| Formula | Symmetry | Functional | Formation energy [eV/atom] |
|---|---|---|---|
| Hf₂MnLi₂S₆ | C2/m, No. 12 | ML-r²SCAN | -1.63 |